ML-r2SCAN+rVV10 gives PdCu3 (100) [Pm-3m] grown on Te2SO7 (010) [Pmn21] a shortest interatomic distance across the interface of 2.14 Å.
ML-r2SCAN gives trigonal Hf6Zr2Al3B3As (No. 164) a wavelength of the reflectance dip of 516 nm.